# Neural-network predictions for possibly hypothetical materials

## Th3P4-type La$_3$Te$_4$
ML-r2SCAN+rVV10 results
α$_V$/3 at 300 K: 16 10⁻⁶/K